Crystal & Space group & Case & Theory & Remark & Result \\
\hline
rhombohedral TiTa$_{2}$Au$_{2}$C$_{2}$ & R$\bar{3}$m & (10$\bar{1}$4) face & ML-r2SCAN meta-GGA & - & electron work function 4.15 eV \\
amorphous Se53Al47 oxynitride with 5% N & - & - & an ML model of a learned potential & - & density 3.35 g cm⁻³ \\
LiFeAs2Se7 & P21 & - & ML-r2SCAN+U & - & incompressibility 16.5 GPa \\
HoSc(BO3)2 & I4/m & - & ML-r2SCAN meta-GGA & - & r2SCAN high-frequency relative permittivity 3.50 \\
interface between ScAl$_{3}$ and SiGe(110) & - & - & ML-r2SCAN meta-GGA & - & interfacial energy 0.81 J/m^2 \\
cubic Sc$_{4}$CoGa$_{12}$ & Im$\bar{3}$m & (211) face & ML-r2SCAN meta-GGA & - & surface energy per unit area 1.22 J/m^2 \\
IrAu2 & I4/mmm & - & ML-r2SCAN, quasi-harmonic to first order & - & r2SCAN-calculated average linear thermal expansivity at T = 300 K 13.2 10⁻⁶/K \\
monoclinic Fe$_{3}$Ga$_{4}$ & C2/m & (11$\bar{2}$) face & ML-r2SCAN meta-GGA & - & surface energy per unit area 1.42 J/m^2 \\
amorphous Si54B42K4 oxide & - & - & ML-r2SCAN+rVV10 & a learned potential made the glass & E 40.2 GPa \\
a-AsBSe (atomic ratio As:B:Se = 10:62:28) & - & - & ML-r2SCAN+rVV10 & a learned potential made the glass & E 83 GPa \\
orthorhombic Mg$_{4}$Se$_{3}$S & Pmn2$_{1}$ & F at the S position (F$_{\mathrm{S}}$) & ML-HSE06 hybrid DFT & further charges may be stable & (0/+) charge transition level above the VBM 3.03 eV \\
tetragonal Zr$_{4}$AlIn & I422 & - & ML-r2SCAN meta-GGA & - & unscreened plasma frequency 3.03 eV \\
orthorhombic AgCuS(010) contacted by C15 PrPt$_{2}$(100) & - & - & ML-r2SCAN+rVV10 with HSE06 band edges & this method failed a lab check; 4f levels left out & Schottky barrier to the conduction band 0.41 eV \\
monoclinic Li$_{12}$V$_{3}$PO$_{16}$ & C2/m & (110) face & ML-r2SCAN meta-GGA & - & ionization energy 5.72 eV \\
interface of CdSe with GaSb$_{0.25}$As$_{0.75}$, coherently strained to (001)-oriented Zn$_{0.375}$Cd$_{0.625}$Se & - & - & ML-HSE06 + SOC & this method failed a lab check & conduction band offset E$_{c}$(GaAs$_{0.75}$Sb$_{0.25}$) − E$_{c}$(CdSe) 0.28 eV \\
InAlSe2 & C2/c & Al vacancy, in the growth that favours it most & ML-r2SCAN+rVV10 with HSE06 band edges & further charges may be stable & defect formation energy at mid-gap 0.86 eV \\